ML-r²SCAN predicts that one carbon and one tantalum atom with their lattice sites swapped in Ta₂CN in No. 119 (charge: 0) has an antisite pair formation energy (nearby sites) of 11.74 eV.
ML-r²SCAN predicts that Ge and Ru on each other's sites in Sc2RuGe3 in P63/mmc (charge: 0) has an antisite pair formation energy (nearby sites) of 1.71 eV.